Rough figures, taken from calculations and perturbed at random.

The value we adopt for the approximate DFT (r2SCAN) transition level above valence band (0/-1) of Na on Ca's site next to a vacancy of Ca in CaF2 (Fm-3m) (remark: the host may rearrange around Na_Ca–v_Ca(0); the host may rearrange around Na_Ca–v_Ca(-1)) is about 0.57 eV.
In the case of the V<sub>Sn</sub>–Nb<sub>Sn</sub> complex in tetragonal rutile tin(IV) oxide (remark: Nb_Sn–v_Sn(+1) can rearrange into a lower defect; the host may rearrange around Nb_Sn–v_Sn(+1); the host may rearrange around Nb_Sn–v_Sn(0); Nb_Sn–v_Sn can rearrange into a lower defect), the transition level above valence band (+1/0) from approximate DFT (r2SCAN) is about 0.56 eV.
Approximate DFT (r2SCAN) | the amorphous Al<sub>2</sub>O<sub>3</sub>/largely disordered AuHf interface, interfacial oxygen 7 nm⁻² (remark: a learned potential made the glass) | unrelaxed work of separation | about 3.88 J/m²
Modelling PtSeS on Mo0.75W0.25S2 with approximate r2SCAN+rVV10 with HSE06 band edges, one finds that the electron barrier from the lower sheet into the upper is -0.61 eV.
For GaSb/In0.625Ga0.375As on GaSb(001), the hole barrier from the first layer into the second at the approximate HSE06 with spin–orbit coupling level of theory is 0.4 eV.
Based on approximate hybrid DFT (HSE06), the transition level below conduction band (+2/0) for the H<sub>i</sub>–H<sub>i</sub> complex in cubic yttrium sesquioxide (Ia-3, #206) is estimated at about 2.6 eV.
Method: approximate hybrid DFT (HSE06); property: migration barrier (in all three dimensions); structure: Cl migration by the vacancy mechanism in Al2O3 (R-3c, corundum, on O's site, paired with a vacancy of O, charge +3); value: 2.27 eV.
Property: valence offset (film less substrate); system: P-421m BaTe3(100) on F-43m CdTe(111)B; approximate r2SCAN+rVV10 with HSE06 band edges value: about 0.09 eV.
This section concerns a SrO<sub>2</sub> (001) [I4/mmm]/Cu<sub>2</sub>SiS<sub>3</sub> (010) [Cc] junction, whose work of separation in approximate r2SCAN+rVV10 is about 1.3 J/m².
For the valence offset (film less substrate) of R-3m AgInO2(01-12) on Fm-3m NaI(100), approximate r2SCAN+rVV10 with HSE06 band edges yields about -0.7 eV.
For the MoIr<sub>3</sub>/Ge (110) interface (remark: this method failed its lab check), we find the approximate r2SCAN with HSE06 band edges electron barrier to be about 0.5 eV.
Applied to Fd-3m ZrW2(110) on R3m GeTe(11-20) (remark: this method failed a lab check: a barrier's change between two metals on one substrate), approximate r2SCAN+rVV10 with HSE06 band edges gives the hole barrier as about 0.00 eV.
The entry for the Sc<sub>Hf</sub>–N<sub>O</sub> complex in ferroelectric orthorhombic hafnium(IV) oxide records the approximate hybrid DFT (HSE06) metastable transition level below conduction band (-1/-2) as about 3.72 eV.
What does approximate r2SCAN+rVV10 with HSE06 band edges give for the electron barrier from the lower sheet into the upper of the 2D heterostructure LaOBr/BiI<sub>3</sub>? 1.65 eV.
Using approximate DFT (r2SCAN), we find that the segregation energy per defect for a Σ5(310) CSL boundary in W decorated with N at interstice no. 1 is about -1.86 eV.
Estimated energy relative to the main interface site (in place of Si, in the fifth atomic layer of Si) for substitutional Se on Ge or Si sites at the Si<sub>0.5</sub>Ge<sub>0.5</sub>/Si(110) interface (areal density 1.19 × 10¹⁴ cm⁻²) (remark: the alloy is an ordered stand-in) (approximate DFT (r2SCAN)): 0.0 eV.
